Estimates for ideal, clean interfaces

- ThSe(100) [Fm3̄m] with a CoGa₃(001) [P4₂/mnm] overlayer: ML-predicted r2SCAN+rVV10 work of separation (WoS) 2.2 J/m^2
- MgSc₂S₄(100) [Fd3̄m] with a Si(100) [Fd3̄m] overlayer: ML-predicted r2SCAN+rVV10 work of separation (WoS) 1.4 J/m^2
- SiO₂(001) [I4̄2d] with a MgSe(100) [Fm3̄m] overlayer: ML-predicted r2SCAN+rVV10 work of separation (WoS) 1.2 J/m^2
- Pr₂O₂Te(101) [I4/mmm] with a TiB₂(0001) [P6/mmm] overlayer: ML-predicted r2SCAN+rVV10 (remark: this method failed a lab check: work of separation) work of separation (WoS) 1.9 J/m^2
- Ca(111) on rock salt-type TiC(110): ML-predicted r2SCAN+rVV10 (remark: this method has passed no lab check, and failed one on pairs that react) interfacial cleavage energy 3 J/m^2
- Hf₅Te₄(110) [I4/m] with a Ni₃B(011) [Pnma] overlayer: ML-predicted r2SCAN+rVV10 work of separation (WoS) 2.5 J/m^2
- KBr(100) [Fm3̄m] with a GaN(110) [F4̄3m] overlayer: ML-predicted r2SCAN+rVV10 work of separation (WoS) 0.7 J/m^2
- Ga₄GeO₈(201̄) [C2/m] with an InS(010) [Pnnm] overlayer: ML-predicted r2SCAN+rVV10 work of separation (WoS) 0.9 J/m^2